{"compound": "Al0.67Ti0.33O1.03N0.42 glass", "method": "ML-r²SCAN with HSE06's shift", "remark": "a learned potential made the glass; this method failed a lab check", "estimated optical band gap (Tauc) [eV]": 3.62}
{"compound": "thorium oxide (Th4O7)", "space_group": "Fd-3m", "method": "ML-r²SCAN", "αV/3 at 300 K [×10⁻⁶ K⁻¹]": 8.8}
{"compound": "intermetallic Rh3ZnAl2 (12-32) surface", "space_group": "P-3m1", "method": "ML-r²SCAN", "E_surf [J/m²]": 2.36}
{"compound": "W", "space_group": "Im-3m", "system": "dilute Zr solute", "method": "ML-r²SCAN", "solution energy E_sol (elemental solute reference) [eV]": 0.12}
{"compound": "Ta51B37Si12 glass", "method": "ML-r²SCAN", "remark": "a learned potential made the glass", "gravimetric density [g cm⁻³]": 12.62}
{"compound": "amorphous Al84P16 oxynitride with 62% N", "method": "ML-r²SCAN+rVV10", "remark": "a learned potential made the glass", "gravimetric density [g cm⁻³]": 3.10}
{"compound": "YNi6SbTe2Pd6Se2", "space_group": "I-4m2", "method": "ML-r²SCAN+rVV10", "ħω_p [eV]": 2.92}
{"compound": "VZn3/ZnTe(110) interface", "method": "ML-r²SCAN", "energy per unit interface area [J/m²]": 1.04}
{"compound": "Cd3SeF4", "space_group": "Cc", "method": "ML-r²SCAN+rVV10", "estimated band gap [eV]": 1.33}
{"compound": "gold indium tin sulfide (AuInSnS3)", "space_group": "Cmcm", "method": "ML-r²SCAN", "K0 [GPa]": 47.0}
{"compound": "P21/c Ag2SiS3(10-1) on P-4m2 AlInAs2(001) [zincblende (100)]", "method": "ML-r²SCAN+rVV10 with HSE06 band edges", "ΔEv (Ag2SiS3 relative to AlInAs2) [eV]": -1.11}
{"compound": "cubic AlAs(110)/cubic Xe(111)", "method": "ML-r²SCAN+rVV10 with HSE06 band edges", "ΔEv (AlAs relative to Xe) [eV]": 2.41}
{"compound": "tantalum sulfide (TaS2)", "space_group": "C2/m", "system": "(1 1 1)-oriented surface", "method": "ML-r²SCAN+rVV10", "work function [eV]": 5.24}
{"compound": "cesium tantalum antimonide (CsTaSb2)", "space_group": "I4/mcm", "method": "ML-HSE", "estimated band gap [eV]": 0.00}
{"compound": "C8H30N4O24Sc2", "space_group": "P-1", "method": "ML-G0W0 with spin-orbit coupling", "estimated band gap [eV]": 7.28}
{"compound": "Pm-3m BaSnO3(110) on Fd-3m C(111), fit 2", "method": "ML-r²SCAN+rVV10", "remark": "this method failed a lab check", "work of separation [J/m²]": 3.16}
{"compound": "single-layer GaSe in contact with NiSi2(110)", "method": "ML-r²SCAN+rVV10 with HSE06 band edges", "remark": "this method failed a lab check", "Ec − EF at the interface [eV]": 1.31}
{"compound": "Cd3Tl deposited on amorphous HfO2, with 4.5 O/nm² at the interface", "method": "ML-r²SCAN", "remark": "a learned potential made the glass; this method failed a lab check", "effective gate work function φm,eff [eV]": 4.88}
{"compound": "intermetallic BaAu2GaAl", "space_group": "P4/nmm", "method": "ML-r²SCAN", "ħω_p [eV]": 4.42}
{"compound": "amorphous SiO2/HfO2 with a mixed-oxide dipole layer (75% Mg, 25% Gd)", "method": "ML-r²SCAN", "remark": "a learned potential made the glass; this method failed a lab check; the HfO2 is largely crystalline", "shift in threshold voltage [V]": -0.375}
{"compound": "Al0.75Ga0.25N/In0.0625Ga0.9375N on In0.25Ga0.75N(10−10)", "method": "ML-HSE06 with spin–orbit coupling", "remark": "this method failed a lab check", "ΔEc (In0.0625Ga0.9375N relative to Al0.75Ga0.25N) [eV]": -0.82}
{"compound": "TiZn3 on AlGaN2(000-1)", "method": "ML-r²SCAN", "energy per unit interface area [J/m²]": 0.18}
{"compound": "ordered Sc0.5Al0.5N", "space_group": "Pna2_1", "system": "N-on-Sc antisite defect", "method": "ML-DD-RSH-CAM", "remark": "further charges may be stable", "acceptor ionization energy (-/0) [eV]": 2.96}
{"compound": "La3InCrSe7", "space_group": "P1", "method": "ML-r²SCAN+rVV10", "estimated band gap [eV]": 0.64}
{"compound": "6H SiC(10-10) contacted by hexagonal NiSb(10-10)", "method": "ML-r²SCAN+rVV10 with HSE06 band edges", "remark": "this method failed a lab check", "Ec − EF at the interface [eV]": 1.54}
{"compound": "cubic AlAs(100) contacted by cubic Co2MnSi(111), coincidence cell 3", "method": "ML-r²SCAN+rVV10 with HSE06 band edges", "remark": "this method failed a lab check", "Ec − EF at the interface [eV]": 1.06}
{"compound": "single-layer h-BN in contact with Re(0001)", "method": "ML-r²SCAN+rVV10", "work per unit area to rigidly separate the interface [J/m²]": 0.89}
{"compound": "TiTeF8 (0 0 1) surface", "space_group": "Pnma", "method": "ML-r²SCAN+rVV10", "E_vac − E_VBM [eV]": 9.61}
{"compound": "MoNi5Co6", "space_group": "Cmmm", "method": "ML-HSE", "estimated band gap [eV]": 0.00}
{"compound": "cerium niobium germanide (CeNbGe3)", "space_group": "P6_3/mmc", "system": "(11-20)-oriented surface", "method": "ML-r²SCAN+rVV10", "E_surf [J/m²]": 1.54}
{"compound": "interface of BaxPb1−xSnO3 (x = 0.5) with BiGaO3, strained to SrZrO3 (001)", "method": "an ML model of a dielectric-dependent hybrid with spin–orbit coupling", "remark": "this method failed a lab check", "ΔEv (Ba0.5Pb0.5SnO3 relative to BiGaO3) [eV]": -0.78}
{"compound": "OsO2 on ZnS(110)", "method": "ML-r²SCAN with HSE06 band edges", "remark": "this method failed a lab check", "Ec − EF at the interface [eV]": 1.98}